ML-r2SCAN predicts that zirconium(IV) nitride in I-43d, no. 220 has a clamped-ion permittivity ε∞ computed with the r2SCAN functional of 11.3. ML-HSE06 gives CaHf(BO3)2 in R-3, no. 148 a clamped-ion dielectric permittivity ε(∞) of 3.05. ML-HSE06 predicts that Li2CoAlS4 in Pc, no. 7 has a clamped-ion dielectric permittivity ε(∞) of 4.85. ML-HSE06 gives Lu6GaSO12F3 in P2, no. 3 a clamped-ion dielectric permittivity ε(∞) of 3.21. ML-r2SCAN gives RbCoSnS3 in Cmcm, no. 63 a clamped-ion permittivity ε∞ computed with the r2SCAN functional of 7.79. ML-HSE06 predicts that NiTe6O13 in R-3, no. 148 has a clamped-ion dielectric permittivity ε(∞) of 4.64. ML-HSE06 predicts that Tl2CdCl4 in I4/mmm, no. 139 has a clamped-ion dielectric permittivity ε(∞) of 3.73. ML-r2SCAN predicts that Ac4Be3O9 in R32, no. 155 has a clamped-ion dielectric permittivity ε(∞) of 3.85. ML-HSE06 gives NaAgTiO3 in C2/c a clamped-ion dielectric permittivity ε(∞) of 4.13. ML-r²SCAN and HSE06 predicts that LaNb3O6 in P-62m, no. 189 has a clamped-ion dielectric permittivity ε(∞) of 7.83. ML-r2SCAN gives Lu2Pt4O11 in C2/c, no. 15 a clamped-ion dielectric permittivity ε(∞) of 6.99. ML-HSE06 predicts that Ba2Zr3O8 in C2/m, no. 12 has a clamped-ion dielectric permittivity ε(∞) of 3.50. ML-r2SCAN gives Sr8Ge2Te3F14 in P-3m1, no. 164 a clamped-ion permittivity ε∞ computed with the r2SCAN functional of 3.95. ML-r²SCAN+U and HSE06 gives Rb2LiUCl6 in C2/m a clamped-ion dielectric permittivity ε(∞) of 2.73. ML-r2SCAN predicts that ordered Na0.2Li0.8H in R-3m, no. 166 has a clamped-ion permittivity ε∞ computed with the r2SCAN functional of 3.18. ML-HSE06 gives SrNiF4 in Cmc21 a clamped-ion dielectric permittivity ε(∞) of 2.28.